Output of a DFT surrogate for possibly hypothetical materials (not first-principles results):

ML-DFT-r2SCAN run on Sc3TiPt4 in I4/mmm finished: unscreened plasma frequency = 5.48 eV